1. Pt(001) coating on NiGe(210): ML-r2SCAN+rVV10 (remark: this method failed a lab check) work of separation (WoS) 3.59 J/m^2
2. Ag<sub>3</sub>SiP<sub>7</sub> (space group P2<sub>1</sub>/m): ML-DFT-r2SCAN electron effective mass m* 0.42 m_e
3. Ca(OH)N·4H<sub>2</sub>O (space group P-1): ML-DFT-HSE06 estimated E<sub>gap</sub> 6.16 eV
4. 1L-GeS contacted by PtTe: ML-r2SCAN+rVV10 unrelaxed W<sub>sep</sub> 0.35 J/m^2